| Compound | Functional | Remark | Conduction band lineup (second layer measured from the first layer) [eV] |
|---|---|---|---|
| Zn0.0625Cd0.9375S0.75Se0.25/AlSb heterojunction, strained to InP (001) | ML-HSE06 with spin–orbit coupling | this method failed a lab check | 0.95 |